Machine-learning estimates, not calculations

ML-estimated DFT-HSE06 run on germanium-I, Fe–In complex (Fe_i–In_Ge) (remark: shallow levels aren't counted) finished: (+1/0) thermodynamic transition level above the valence band edge = 0.02 eV
surrogate DFT-HSE06 run on zinc-blende SiGe, Ta–Ga complex (Ta_Si–Ga_Si), alloy with ordered site occupancy finished: pairing energy (> 0 is attractive) for Fermi energy at mid-gap = 0.34 eV
ML-DFT-HSE06 run on theta-aluminium oxide, Cr–Sb complex (Cr_i–Sb_Al) finished: pairing energy (> 0 is attractive) for Sb_Al^•• + Cr_i^•• → (Sb_Al-Cr_i)^•••• = -1.89 eV
ML-predicted DFT-r2SCAN run on zinc-blende gallium monoarsenide, diffusion of interstitial Cr, q = +3 finished: migration barrier = 1.26 eV
ML-estimated DFT-HSE06 run on monoclinic hafnium dioxide [P2_1/c], O–Na complex (O_i–Na_Hf) (remark: shallow levels aren't counted) finished: (+1/0) thermodynamic transition level above the valence band edge = 1.03 eV
ML-estimated DFT-HSE06 run on elemental silicon-I, Zn–Pd complex (Zn_Si–Pd_Si) finished: pairing energy (> 0 is attractive) for Pd_Si^× + Zn_Si′ → (Pd_Si-Zn_Si)′ = 1.36 eV
surrogate DFT-HSE06 run on rhombohedral lithium metatantalate, diffusion of interstitial Pt, q = +2 finished: migration barrier = 2.21 eV
ML-estimated DFT-HSE06 run on anatase TiO2 [I41/amd], N on O's site next to interstitial Cu finished: pairing energy (> 0 is attractive) for N_O′ + Cu_i^• → (N_O-Cu_i)^× = 0.44 eV